# A fitted model's guesses for possibly hypothetical materials (not calculations)

formula  symmetry  case  functional  lattice thermal conductivity in 100 nm grains [W/(m K)]
P4 Sc1 Sr2  Fdd2  300 K  ML-r2SCAN+rVV10  1.83